Predictions of a model fitted to DFT for possibly hypothetical materials

When Y3RuZn2 in P4/mmm, #123 is calculated with ML-r²SCAN, the mean interband ε″ (800–2500 nm) is 20.9.

When Ti2MnFe3 in P6_3/mmc, #194 is calculated with ML-r²SCAN, the ρλ is 21.3 ×10⁻¹⁶ Ω m².